# Predictions of a model fitted to DFT for possibly hypothetical materials (not calculations)

Task: estimate the ML-r2SCAN+rVV10 result for P63/mmc PdTe(10-10) on P212121 Ag2GeO3(011) (remark: this method failed a lab check).
Answer: W_sep 1.07 J/m^2

Q: What does ML-r2SCAN+rVV10 with HSE06 band edges give for F-43m InP(111)B on I-42d CdSnP2(110)?
A: The valence band discontinuity ΔE_v (positive if higher in InP) is 0.00 eV.

Task: estimate the ML-r2SCAN+rVV10 result for monolayer antimony telluride contacted by hafnium(0001).
Answer: W_ad (unrelaxed) 3.56 J/m^2

Q: What does ML-r2SCAN with HSE06 band edges give for Mg_Al in BaAl2(P2O7)2 (space group #2) (growth conditions most conducive to defect formation) (remark: further charges may be stable)?
A: The ΔH_f (E_F = E_VBM + E_g/2) is -0.46 eV.

Task: estimate the ML-r²SCAN result for ZrNbCu3SiPd (space group #129).
Answer: electron-phonon resistivity at 300 K 32.5 micro-ohm cm

Q: What does ML-r²SCAN give for HfRh on InGaP2(001)?
A: The interfacial energy σ is 0.14 J/m^2.

Q: What does ML-r2SCAN+rVV10 give for glassy Ag22S21Se27Te30 (remark: a learned potential made the glass)?
A: The ρ is 5.66 g/cc.

Q: What does ML-HSE06 with spin-orbit coupling where it matters, over all directions give for GaTi2SbO8 (space group #10)?
A: The conduction-band effective mass is 1.16 m₀.

Task: estimate the ML-RPBE result for a CoPrN2(10-17) slab (space group #166).
Answer: E_ads(H) from RPBE -0.80 eV

Task: estimate the ML-r²SCAN result for glassy Si0.64Sc0.36O1.82 (remark: a learned potential made the glass).
Answer: formation energy per atom (ΔE_f) -3.15 eV per atom

Task: estimate the ML-r2SCAN+rVV10 result for the (100) surface of ZrAlSb2 (space group Amm2).
Answer: vacuum work function 4.48 eV

Task: estimate the ML-r2SCAN+U result for a La2FeAlO6(10-14) slab (space group #148).
Answer: ionization potential 6.00 eV

Task: estimate the ML-r2SCAN and HSE06 result for Gd3GaSnS7 (space group #41).
Answer: electronic contribution to the dielectric constant 6.89

Q: What does ML-PBEsol+U give for MgGaCrO4 (space group #74) (remark: without LO-TO splitting)?
A: The ω_max(Γ) is 686 1/cm.

Q: What does ML-r2SCAN with HSE06 band edges give for VH2 on AlGaN2(10-10) (remark: this method failed a lab check)?
A: The n-SBH is 1.63 eV.

Q: What does ML-r2SCAN+rVV10 with HSE06 band edges give for P42/mnm MoO2(100) on Fd-3m ZnAl2S4(100) (remark: this method failed a lab check)?
A: The n-SBH is 2.00 eV.